Crystal & Space group & Theory & abs. cross section per particle volume (small sphere in water, 400–700 nm) [μm²/μm³] \\
\hline
HfTiMoCu & P4mm & ML-r²SCAN & 11.5 \\